Estimated by a model fitted to DFT

{"formula": "rutile GeO₂", "sg": "No. 136", "case": "Fe hopping between interstitial positions, +3 charge state", "xc": "estimated r2SCAN", "migration barrier [eV]": 0.77}
{"formula": "4H-SiC", "sg": "No. 186", "case": "N hopping between interstitial positions, +1 charge state", "xc": "estimated r2SCAN", "migration barrier [eV]": 2.46}
{"formula": "tetragonal ZrO₂", "sg": "No. 137", "case": "Fe hopping between interstitial positions, +3 charge state", "xc": "estimated HSE06", "migration barrier [eV]": 2.25}
{"formula": "ZnS", "sg": "F-43m", "case": "Ta migration by the interstitial mechanism, zinc-blende, charge +2", "xc": "surrogate r2SCAN", "migration barrier [eV]": 1.19}
{"formula": "Pt", "sg": "Fm-3m", "case": "Hf migration by the vacancy mechanism, fcc, on Pt's site, paired with a vacancy of Pt", "xc": "surrogate r2SCAN", "migration barrier [eV]": 1.6}
{"formula": "rutile TiO₂", "sg": "No. 136", "case": "vacancy-assisted diffusion of substitutional Zn on Ti sites, -6 charge state", "xc": "surrogate r2SCAN", "migration barrier [eV]": 1.58}
{"formula": "monoclinic HfO₂", "sg": "No. 14", "case": "N hopping between interstitial positions, +3 charge state", "xc": "estimated r2SCAN", "migration barrier [eV]": 1.86}
{"formula": "fluorite-type CaF₂", "sg": "No. 225", "case": "Ge hopping between interstitial positions, +2 charge state", "xc": "surrogate HSE06", "migration barrier [eV]": 1.77}
{"formula": "hexagonal La₂O₃", "sg": "No. 164", "case": "P hopping between interstitial positions, +1 charge state", "xc": "surrogate HSE06", "migration barrier [eV]": 1.21}
{"formula": "wurtzite ZnO", "sg": "No. 186", "case": "C hopping between interstitial positions, neutral", "xc": "surrogate r2SCAN", "migration barrier [eV]": 1.58}
{"formula": "orthorhombic YF₃", "sg": "No. 62", "case": "Sb hopping between interstitial positions, -1 charge state", "xc": "ML-estimated r2SCAN", "migration barrier [eV]": 0.61}
{"formula": "garnet Y₃Al₅O₁₂", "sg": "No. 230", "case": "Cr hopping between interstitial positions, +3 charge state", "xc": "estimated r2SCAN", "migration barrier [eV]": 1.2}